La₃Sc₆GaO₁₅ (Ia3̄), Ga_Sc–Sc_Ga double antisite, charge: 0 / ML-DFT (r2SCAN) / E_f (close antisite pair): 0.57 eV
InBP₂ (I4̄2d), (101) facet, from the bulk band edges / ML-DFT (r2SCAN) / ionization potential (IP): 4.92 eV
non-crystalline InSiHfOx (In:Si:Hf = 51:27:22) / ML-DFT (r2SCAN) (remark: a learned potential made the glass) / static relative permittivity: 12.9
VGa₇Ge₂O₁₆ (R3̄m) / ML-DFT (r2SCAN) / estimated energy gap: 0.96 eV